Within ML-r2SCAN with HSE06's shift, a-AlTe₄ (remark: a learned potential made the glass; this method failed a lab check) is found to have a predicted optical band gap E_g from the Tauc plot of 0.75 eV. amorphous arsenic-tellurium-selenium (24 at.% As, 16 at.% Te and 60 at.% Se) was studied in ML-r2SCAN with HSE06's shift (remark: a learned potential made the glass; this method failed a lab check), where its predicted optical band gap E_g from the Tauc plot equals 1.18 eV. Within ML-r2SCAN with HSE06's shift, amorphous Mg39In10Te51 (remark: a learned potential made the glass; this method failed a lab check) is found to have a predicted optical band gap E_g from the Tauc plot of 1.98 eV. Within ML-r2SCAN with HSE06's shift, a-P₁₈.₂Al₁₁.₉La₇.₁O₄₀.₂N₂₂.₆ (remark: a learned potential made the glass; this method failed a lab check) is found to have a predicted optical band gap E_g from the Tauc plot of 5.01 eV.